Values estimated by a neural network (not calculations)

[ML-r²SCAN] CaSc₂S₄ in Cmcm, No. 63, (1 3 0) slab: valence band maximum below the vacuum level = 5.39 eV
[ML-r²SCAN+rVV10] barium calcium tungstate in Fm3̄m, No. 225, (1 0 0) slab: valence band maximum below the vacuum level = 4.53 eV
[ML-r²SCAN+rVV10] Ba₂VN₃ in C2/c, No. 15, (0 1 0) slab: valence band maximum below the vacuum level = 2.10 eV
[ML-r²SCAN] C8H5KO4 in Pca21, (010) surface: valence band maximum below the vacuum level = 5.34 eV
[ML-r²SCAN] Sr₂CaAl₃Cr₃O₁₂ in Pnma, No. 62, (2 1 0) slab: valence band maximum below the vacuum level = 4.50 eV
[ML-r²SCAN] AgIn₂Cl₃ in Pnma, No. 62, (0 2 1) slab: valence band maximum below the vacuum level = 5.33 eV
[ML-r²SCAN] PbSi₃₁ in I4̄3m, No. 217, (1 1 0) slab: valence band maximum below the vacuum level = 4.96 eV
[ML-r²SCAN+U] LiGaSb2O7 in P-1, (010) surface: valence band maximum below the vacuum level = 7.63 eV
[ML-r²SCAN] Be₂PbO₄ in Fd3̄m, No. 227, (1 1 0) slab: valence band maximum below the vacuum level = 6.59 eV
[ML-r²SCAN] KSn2I4Br in P21/c, (101) surface: valence band maximum below the vacuum level = 6.08 eV
[ML-r²SCAN+rVV10] BiYTe₃ in P2/m, No. 10, (0 0 1) slab: valence band maximum below the vacuum level = 5.72 eV
[ML-r²SCAN] Cr₄Ge₃As₂O₂₁ in I4cm, No. 108, (1 1 0) slab: valence band maximum below the vacuum level = 7.62 eV
[ML-r²SCAN+rVV10] spinel Lu₂MgSe₄, (1 1 1) slab: valence band maximum below the vacuum level = 4.91 eV
[ML-r²SCAN] YSc17Ir6O36 in P1, (10-1) surface: valence band maximum below the vacuum level = 4.27 eV
[ML-r²SCAN] RbBaTiTaO₆ in P3m1, No. 156, (011̄1) slab: valence band maximum below the vacuum level = 5.10 eV
[ML-r²SCAN] Al₄SnSe₄ in I4̄, No. 82, (1 1 0) slab: valence band maximum below the vacuum level = 5.57 eV
[ML-r²SCAN+U] Ge3Y2O9 in P-1, (010) surface: valence band maximum below the vacuum level = 7.15 eV
[ML-r²SCAN] CaGa₉P₃O₂₃ in C2/c, No. 15, (1 1 1̄) slab: valence band maximum below the vacuum level = 7.00 eV
[ML-r²SCAN] Cu₂ZrSe₃ in C2/m, No. 12, (2 0 1̄) slab: valence band maximum below the vacuum level = 5.16 eV
[ML-r²SCAN+rVV10] Rb₃Sc₂PuS₆ in C2/m, No. 12, (1 0 1̄) slab: valence band maximum below the vacuum level = 3.30 eV
[ML-r²SCAN+U] MnVO4 in I41md, (101) surface: valence band maximum below the vacuum level = 6.63 eV
[ML-r²SCAN] Be₂Pb₉S₂₀ in P4̄2m, No. 111, (1 1 0) slab: valence band maximum below the vacuum level = 5.19 eV
[ML-r²SCAN] PbHfS3 in Cmcm, (312) surface: valence band maximum below the vacuum level = 5.78 eV
[ML-r²SCAN] LuW(PO₄)₃ in R3c, No. 161, (112̄0) slab: valence band maximum below the vacuum level = 8.24 eV
[ML-r²SCAN] C20H15N3O in P-1, (-211) surface: valence band maximum below the vacuum level = 5.34 eV
[ML-r²SCAN] Cd₄V₂O₉ in P3̄c1, No. 165, (0001) slab: valence band maximum below the vacuum level = 5.44 eV
[ML-r²SCAN+U] CoCr(BO₃)₂ in R3̄, No. 148, (112̄0) slab: valence band maximum below the vacuum level = 6.89 eV
[ML-r²SCAN+U] Y4CoCr3O12 in P-1, (11-1) surface: valence band maximum below the vacuum level = 5.11 eV
[ML-r²SCAN+U] orthorhombic lanthanum chromite, (0 1 1) slab: valence band maximum below the vacuum level = 4.20 eV
[ML-r²SCAN] SrMg₂O₃ in Cmc2₁, No. 36, (0 1 0) slab: valence band maximum below the vacuum level = 4.37 eV
[ML-r²SCAN] SnGe₇Mo₇WO₃₈ in R3̄m, No. 166, (011̄5) slab: valence band maximum below the vacuum level = 5.94 eV
[ML-r²SCAN+U] Sr₂FeSbO₆ in Fm3̄m, No. 225, (3 1 1) slab: valence band maximum below the vacuum level = 4.84 eV